Estimated by a model fitted to DFT

[estimated r²SCAN+rVV10] Bi(0001)/Na2O(111) interface (remark: this method failed a lab check: a work of adhesion's change between two substrates): work of separation = 0.32 J/m²
[estimated r²SCAN+rVV10] TbAs(100) (Fm-3m)/BiSe2(100) (C2/m) interface (remark: this method failed a lab check: work of separation): work of separation = 0.91 J/m²
[estimated r²SCAN+rVV10] TiN(100) (Fm-3m)/TmMg(100) (Pm-3m) interface: work of separation = 2.06 J/m²
[estimated r²SCAN+rVV10] Na2S5(110) (Pnma)/SnO2(100) (P42/mnm) interface: work of separation = 0.56 J/m²
[estimated r²SCAN+rVV10] TiSi2(001) (Fddd)/AuSn(10-11) (P63/mmc) interface: work of separation = 2.14 J/m²
[estimated r²SCAN+rVV10] Im-3m Fe(110) on R-3m KYS2(0001) (remark: this method failed a lab check: work of separation): work of separation = 0.35 J/m²
[estimated r²SCAN+rVV10] TiRe(111) (Pm-3m)/Cr5B3(001) (I4/mcm) interface: work of separation = 5.66 J/m²
[estimated r²SCAN+rVV10] Nd(0001) (P63/mmc)/NbP(101) (I41md) interface: work of separation = 3.42 J/m²
[estimated r²SCAN+rVV10] MgAg(110) (Pm-3m)/ZnWO4(110) (P2/c) interface (remark: this method failed a lab check: work of separation): work of separation = 1.51 J/m²
[estimated r²SCAN+rVV10] IrGe4(10-11) (P3121)/RbCaF3(100) (Pm-3m) interface (remark: this method failed a lab check: work of separation): work of separation = 0.65 J/m²
[estimated r²SCAN+rVV10] P63/mmc Co(0001) on I4/mmm NbGa3(101): work of separation = 3.38 J/m²
[estimated r²SCAN+rVV10] MoSi2(110) (I4/mmm)/HoAs(100) (Fm-3m) interface: work of separation = 1.79 J/m²
[estimated r²SCAN+rVV10] Ca2Ta2O7(100) (Fd-3m)/WO3(001) (P4/nmm) interface: work of separation = 0.97 J/m²
[estimated r²SCAN+rVV10] I4/mmm La2BiO2(103) on R-3m RbLuSe2(10-14) (remark: this method failed a lab check: work of separation): work of separation = 1.11 J/m²
[estimated r²SCAN+rVV10] RuAl(110) (Pm-3m)/YNiSb(110) (F-43m) interface (remark: this method failed a lab check: work of separation): work of separation = 2.8 J/m²
[estimated r²SCAN+rVV10] TaN(10-10) (P-62m)/MgB2(10-11) (P6/mmm) interface: work of separation = 3.11 J/m²